Calculated results with some random noise added

## 3C-SiC, interstitially diffusing Cu, q = +1
approximate HSE06 results
migration energy (in all three dimensions): 1.87 eV

## monoclinic HfO2 in P21/c, Si on Hf's site next to W on Hf's site
approximate HSE06 results
binding energy (positive if they attract) (Si_Hf(-1) + W_Hf(0) → Si_Hf–W_Hf(-1)): 0.11 eV

## wurtzite GaN in P63mc, nearest-neighbour pair of a single Si atom replacing Ga and substitutional Si on the Ga site
approximate HSE06 results
binding energy when E_F lies at the conduction band's bottom: -0.84 eV

## c-In2O3, O monovacancy directly beside a single C atom replacing O
approximate HSE06 results
remark: C_O–v_O(+6) may not be converged; the host may rearrange around C_O–v_O(+4)
transition level above valence band (+6/+4): 1.85 eV

## HfZrO4 in Pc, H interstitial next to a single Al atom replacing Hf, an ordered alloy
approximate HSE06 results
+1/0 charge-state transition energy above the VBM: 1.04 eV

## θ-Al2O3, F on O's site next to Hf on Al's site
approximate HSE06 results
association energy for F_O(+1) + Hf_Al(+1) → F_O–Hf_Al(+2): -0.49 eV

## alpha-quartz SiO2 in P3221, C substituting for O paired with a S atom occupying an O site
approximate HSE06 results
remark: C_O–S_O(-2) has rearranged away from the named sites
fixed-charge binding energy (q = -2): 1.28 eV

## diamond cubic Si in Fd-3m, nearest-neighbour pair of a single Ga atom replacing Si and a single Te atom replacing Si
approximate HSE06 results
+1/0 level, VBM-referenced: 0.82 eV

## bixbyite Y2O3, Zr on Y's site next to a vacancy of Y
approximate HSE06 results
binding energy when E_F lies at mid-gap: 1.03 eV